These calculated values have been blurred a little, so none is exact

[approximate DFT-HSE06] HfZrO4 (Pc), La on Zr's site next to interstitial H, an ordered alloy: association energy ((La_Zr–H_i)⁰ from La_Zr⁻¹ + H_i⁺¹, positive if bound) = 0.28 eV
[approximate DFT-HSE06] corundum (Al2O3), Y_Al-Cl_O associate (remark: the host may rearrange around Cl_O–Y_Al(-1); the host may rearrange around Cl_O(-1)): association energy (Fermi level at the conduction band minimum, positive if bound) = 0.51 eV
[approximate DFT-HSE06] cubic CaF2, F_i-V_Ca associate (remark: the host may rearrange around v_Ca(0)): association energy (neutral defects, positive if bound) = 0.79 eV
[approximate DFT-HSE06] 4H-SiC, V_Si-P_Si associate (remark: P_Si–v_Si can rearrange into a lower defect; v_Si can rearrange into a lower defect): association energy ((P_Si–V_Si)⁰ from P_Si⁺¹ + V_Si⁻¹, positive if bound) = 0.48 eV
[approximate DFT-HSE06] β-Si3N4, Hf_Si-Al_Si associate: association energy (neutral defects, positive if bound) = -0.23 eV
[approximate DFT-HSE06] m-HfO2, V_O-La_Hf associate: association energy ((La_Hf–V_O)⁺² from La_Hf⁰ + V_O⁺², positive if bound) = 0.69 eV
[approximate DFT-HSE06] bixbyite In2O3 (Ia-3), Zr_In-Hf_In associate: association energy (Fermi level at the host's own trapped hole's level, positive if bound) = -0.33 eV
[approximate DFT-HSE06] zinc blende InP, O_P-N_P associate: association energy ((N_P–O_P)⁻¹ from N_P⁰ + O_P⁰ + e⁻, positive if bound) = 0.13 eV
[approximate DFT-HSE06] β-Ga2O3, V_Ga-Ca_Ga associate (remark: Ca_Ga–v_Ga(+3) can rearrange into a lower defect; the host may rearrange around Ca_Ga–v_Ga(+3); Ca_Ga–v_Ga can rearrange into a lower defect; v_Ga(+2) can rearrange into a lower defect; the host may rearrange around v_Ga(+2); v_Ga can rearrange into a lower defect): association energy (Fermi level at the host's own trapped hole's level, positive if bound) = 1.14 eV
[approximate DFT-HSE06] wurtzite GaN (P63mc), Al on Ga's site next to Ge on Ga's site: association energy ((Al_Ga–Ge_Ga)⁺¹ from Al_Ga⁰ + Ge_Ga⁺¹, positive if bound) = 0.09 eV
[approximate DFT-HSE06] diamond-cubic Ge, H_i-Sn_Ge associate: association energy (Fermi level at the conduction band minimum, positive if bound) = -0.45 eV
[approximate DFT-HSE06] zircon-type HfSiO4, N_O-F_O associate: association energy ((F_O–N_O)⁰ from F_O⁺¹ + N_O⁻¹, positive if bound) = 0.34 eV